| compound | space group | functional | remark | ω_max(Γ) [cm⁻¹] |
|---|---|---|---|---|
| NiReO4 | #109 | ML-r2SCAN+U | without LO-TO splitting | 868 |
| NaCuH3 | #2 | ML-r2SCAN meta-GGA | without LO-TO splitting | 2074 |
| K3TlSe3 | #198 | ML-r2SCAN+rVV10 | without LO-TO splitting | 196 |
| LiCrHP2O7 | P-1 | ML-r2SCAN+U | without LO-TO splitting | 2363 |
| Ba4Ca2Pt3N6 | #216 | ML-r2SCAN meta-GGA | without LO-TO splitting | 784 |
| YAuOSe | Cmme | ML-r2SCAN meta-GGA | without LO-TO splitting | 497 |
| Cu2SnO4 | #91 | ML-r2SCANh | without LO-TO splitting | 668 |
| GaAlBN3 | #25 | ML-r2SCAN meta-GGA | without LO-TO splitting | 1155 |
| BaPr2Ac2O7 | P42/mnm | ML-r2SCAN meta-GGA | without LO-TO splitting | 610 |
| PdGe2 | #68 | ML-r2SCAN meta-GGA | without LO-TO splitting | 215 |
| Ho4BS3 | #166 | ML-r2SCAN+rVV10 | without LO-TO splitting | 458 |
| OAlTe2 | #6 | ML-r2SCAN+rVV10 | without LO-TO splitting | 746 |
| CaHf(AcO3)2 | #15 | ML-PBE0 | without LO-TO splitting | 693 |
| DyBiO3 | #62 | ML-r2SCAN meta-GGA | without LO-TO splitting | 580 |
| BiCuSe | #31 | ML-r2SCAN meta-GGA | without LO-TO splitting | 179 |
| MnO2F3 | #14 | ML-r2SCAN+rVV10 | without LO-TO splitting | 1388 |
| Na2Tb3Sm3Sn2S14 | #15 | ML-r2SCAN meta-GGA | without LO-TO splitting | 351 |
| KAg6Se4 | #229 | ML-r2SCAN meta-GGA | without LO-TO splitting | 186 |
| hexagonal neodymium orthophosphate | - | ML-r2SCAN meta-GGA | without LO-TO splitting | 1132 |
| Li2FeScO4 | #215 | ML-r2SCAN+U | without LO-TO splitting | 653 |
| SrAu2GeSe4 | #23 | ML-r2SCAN+rVV10 | without LO-TO splitting | 273 |
| hafnium(II) oxide | #12 | ML-r2SCAN+U | without LO-TO splitting | 539 |
| Ba7Ti(AlO3)6 | #148 | ML-r2SCAN meta-GGA | without LO-TO splitting | 905 |
| Na13Cl17 | C2 | ML-r2SCAN+D4 | without LO-TO splitting | 272 |